# Neural-network predictions for known or invented materials

BiFe3O6 [Pm], Bi migration by the vacancy mechanism, charge: 3, path: the easiest
functional: ML-HSE06 on a learned potential's paths
Em: 1.99 eV